Estimated by a model fitted to DFT

ML-estimated r²SCAN+rVV10 gives Cmcm HfSi2(021) on Pnma GdScO3(100) (remark: this method failed a lab check: work of separation) a work per unit area to separate the interface into two free surfaces of 1.34 J/m^2.
ML-estimated r²SCAN+rVV10 predicts that P4/mmm CuAu(101) on Pnma Ca2Ge(100) (remark: this method failed a lab check: work of separation) has a work per unit area to separate the interface into two free surfaces of 1.58 J/m^2.
ML-estimated r²SCAN+rVV10 gives Rh(001) on OsO2(110) (rutile structure) (remark: this method has passed no lab check, and failed one on pairs that react) a reversible work per unit area to separate the interface into two free surfaces of 2.64 J/m^2.
ML-estimated r²SCAN+rVV10 predicts that Fd-3m LuRh2(100) on I4/mcm Cr5B3(001) has a work per unit area to separate the interface into two free surfaces of 4.66 J/m^2.
ML-estimated r²SCAN+rVV10 predicts that BeSe(110) grown on CdTe(110) has a work per unit area to separate the interface into two free surfaces of 0.23 J/m^2.
ML-estimated r²SCAN+rVV10 predicts that V₃B₄(001) grown on Ba₂BiSbO₆(101̄4) (remark: this method failed a lab check: work of separation) has a work per unit area to separate the interface into two free surfaces of 2.93 J/m^2.
ML-estimated r²SCAN+rVV10 gives Rh(111) on V2C(111) (ζ-Fe2N structure) (remark: this method has passed no lab check, and failed one on pairs that react) a reversible work per unit area to separate the interface into two free surfaces of 4.67 J/m^2.
ML-estimated r²SCAN+rVV10 gives Fm-3m Ir(111) on I41md NbAs(103) a work per unit area to separate the interface into two free surfaces of 3.29 J/m^2.
ML-estimated r²SCAN+rVV10 gives VIr₃(111) grown on SrPd₂(111) a work per unit area to separate the interface into two free surfaces of 2.92 J/m^2.
ML-estimated r²SCAN+rVV10 predicts that P6/mmm YCu5(10-10) on I-42m NiSi3P4(101) (remark: this method failed a lab check: work of separation) has a work per unit area to separate the interface into two free surfaces of 2.92 J/m^2.
ML-estimated r²SCAN+rVV10 gives YAlO₃(100) grown on ScAlO₃(001) a work per unit area to separate the interface into two free surfaces of 3.49 J/m^2.
ML-estimated r²SCAN+rVV10 predicts that Ti₃O(0001) grown on PtSn₂(110) has a work per unit area to separate the interface into two free surfaces of 3.18 J/m^2.